ML-HSE06+D3 gives Ti16RuMg5Te2 (space group P1) a predicted band gap of 0.00 eV.
ML-hybrid DFT (HSE06) predicts that Ca5GeBi2 (space group I212121) has a predicted band gap of 0.86 eV.
ML-hybrid DFT (HSE06) predicts that C16H10CoN12 (space group C2/m) has a predicted band gap of 3.53 eV.
ML-hybrid DFT (HSE06) gives Ag2LiAsS4 (space group I-42m) a predicted band gap of 1.97 eV.
ML-hybrid DFT (HSE06) predicts that Mg2SrB6N6F6 (space group P-1) has a predicted band gap of 5.79 eV.
ML-hybrid DFT (HSE06) predicts that Ba6P2NF3 (space group C2/m) has a predicted band gap of 1.71 eV.
ML-hybrid DFT (HSE06) gives gallium orthophosphate (GaPO4) (space group Cmcm) a predicted band gap of 5.46 eV.
ML-evGW0 predicts that NpLi2Na3O6 (space group C2/m) has a predicted band gap of 4.20 eV.
ML-hybrid DFT (HSE06) gives Pt2CeBa6S4O8 (space group Pbam) a predicted band gap of 1.95 eV.
ML-hybrid DFT (HSE06) gives Na7Li2Ag7Pb16O24 (space group P21) a predicted band gap of 2.08 eV.
ML-hybrid DFT (HSE06) predicts that CdCaSrRaI8 (space group P-1) has a predicted band gap of 3.70 eV.
ML-hybrid DFT (HSE06) predicts that W4Mg2YLaO16 (space group P1) has a predicted band gap of 1.82 eV.
ML-hybrid DFT (HSE06) predicts that CuSi3Ni7P4 (space group R3m) has a predicted band gap of 0.00 eV.
ML-hybrid DFT (HSE06) gives NpGd6O12 (space group R-3) a predicted band gap of 3.81 eV.
ML-hybrid DFT (HSE06) gives Gd3LiBi4O8 (space group R-3m) a predicted band gap of 0.00 eV.
ML-hybrid DFT (HSE06) gives OsSr5O4F2 (space group Ima2) a predicted band gap of 1.50 eV.
ML-GW (G₀W₀@r²SCAN) gives GaSrTlF6 (space group P312) a predicted band gap of 7.95 eV.
ML-hybrid DFT (HSE06) predicts that La4N2Se3 (space group C2/c) has a predicted band gap of 2.35 eV.
ML-hybrid DFT (HSE06) gives KAl3Sb2H6C7S7 (space group I-4m2) a predicted band gap of 2.55 eV.
ML-hybrid DFT (HSE06) gives Cs2MgCdBr6 (space group Fm-3m) a predicted band gap of 2.96 eV.
ML-HSE06 with spin-orbit coupling predicts that Bi2InLiCs2 (space group Ibam) has a predicted band gap of 0.50 eV.
ML-hybrid DFT (HSE06) predicts that PbCa2BaSe4 (space group P2/m) has a predicted band gap of 2.74 eV.
ML-hybrid DFT (HSE06) gives Ga4Sr12As6Se6S (space group P-1) a predicted band gap of 1.41 eV.
ML-hybrid DFT (HSE06) predicts that Ti2SrBa4O9 (space group P321) has a predicted band gap of 4.99 eV.